Estimated by a model fitted to DFT

wurtzite gallium nitride [P6₃mc, #186], K_Ga–Fᵢ center | estimated HSE06 | binding energy Eb for Fermi energy at the valence band edge (> 0 is attractive) 1.16 eV